Machine-learning estimates, not calculations

formula & symmetry & case & method & remark & result \\
\hline
θ-Al$_2$O$_3$ & C2/m, No. 12 & $\mathrm{Hf_{Al}}$-$\mathrm{La_{Al}}$ pair & ML-DFT-HSE06 & shallow levels aren't counted & ε(0/-1) − E$_v$ 5.6 eV \\
HfO$_2$ & Pca2$_1$, No. 29 & $\mathrm{Si_{O}}$-$\mathrm{Vac_{O}}$ pair & surrogate DFT-HSE06 & - & binding energy of the complex for ($\mathrm{Si_{O}}$-$\mathrm{Vac_{O}}$)$^{••••••}$ formed from $\mathrm{Si_{O}}^{••••}$ + $\mathrm{Vac_{O}}^{••}$ (isolated defects minus complex) -0.23 eV \\
3C-SiC & - & migration of the $\mathrm{Mo_{C}}$–$\mathrm{Vac_{C}}$ pair, q = +3 & estimated DFT-r2SCAN & - & migration barrier 5.89 eV \\